Surrogate-model predictions (not first-principles results).

Task: estimate the ML-r2SCAN+rVV10 result for SnCd2Ra2SeS4 [R-3c, #167] (T = 300 K).
Answer: κL (isotopically pure) 0.81 W/m·K

Q: What does ML-DFT (r2SCAN) give for Ta3Sr2FrO10 [P4/mmm, #123] (temperature: 300)?
A: The direction-averaged phonon thermal conductivity of the isotopically pure crystal at 300 K from the Boltzmann transport equation with r2SCAN is 3.9 W/m·K.